Task: estimate the ML-r2SCAN result for CaCdSe2 [P3m1, #156].
Answer: ΔH_f -1.41 eV per atom

Q: What does ML-r2SCAN+rVV10 give for NaTi3VS8 [P2_12_12_1, #19]?
A: The ΔH_f is -1.45 eV per atom.

Q: What does ML-r2SCAN give for Ca6WLa6 [P-1, #2]?
A: The ΔH_f is 0.09 eV per atom.

Q: What does ML-r2SCAN give for Ca2Pd [Fmmm, #69]?
A: The ΔH_f is -0.50 eV per atom.

Task: estimate the ML-HSE06 result for ZnCuGa2O4 [P-6m2].
Answer: ΔH_f -1.48 eV per atom

Q: What does ML-r2SCAN give for CaAgZn5 [Pnma, #62]?
A: The ΔH_f is -0.22 eV per atom.

Task: estimate the ML-r2SCAN result for Co6Zn5In [P2/m, #10].
Answer: ΔH_f 0.05 eV per atom

Q: What does ML-r2SCAN+rVV10 give for Sr3Ga2As4 [P3, #143]?
A: The ΔH_f is -1.05 eV per atom.

Q: What does ML-r2SCAN give for Tl2Sb2O(PO4)2 [Pbcn, #60]?
A: The ΔH_f is -1.82 eV per atom.

Q: What does ML-r2SCAN give for LuInO3 [R-3, #148]?
A: The ΔH_f is -2.83 eV per atom.

Task: estimate the ML-r2SCAN+rVV10 result for Ca5Po2As2 [C2/m, #12].
Answer: ΔH_f -1.43 eV per atom

Task: estimate the ML-r2SCAN result for Ba3LaSc2Ir3Pt [Cmcm].
Answer: ΔH_f -0.71 eV per atom